Surrogate-model predictions

We ran estimated r²SCAN+rVV10 on the cubic Ge(110)/palmierite-type Ba3V2O8(0001) interface and found that its W_sep is 0.29 J m-2. When Fd-3m LaRh2(100) on I4/mmm NbPd3(001) is calculated with estimated r²SCAN+rVV10, the W_sep is 4.5 J m-2. When the tetragonal Sr4P2O(001)/cubic SiC2N4(100) interface is calculated with estimated r²SCAN+rVV10, the W_sep is 0.81 J m-2. We ran estimated r²SCAN+rVV10 on Pm-3m ScPt3(111) on Pmc21 AlGaN2(100) [wurtzite (11-20)] (remark: this method failed a lab check: work of separation) and found that its W_sep is 2.48 J m-2. When Pm-3m Ti3AlC(100) on I4/mmm TiGa3(001) is calculated with estimated r²SCAN+rVV10, the W_sep is 3.38 J m-2. We ran estimated r²SCAN+rVV10 on Pm-3m YbPd(111) on P6/mmm YCu5(11-21) and found that its W_sep is 2.77 J m-2. When the hexagonal KSnAs(10-10)/orthorhombic PtGeSe(010) interface is calculated with estimated r²SCAN+rVV10, the W_sep is 0.8 J m-2. We ran estimated r²SCAN+rVV10 on the wurtzite-derived Mg2PN3(100)/orthorhombic GeS(100) interface and found that its W_sep is 0.88 J m-2.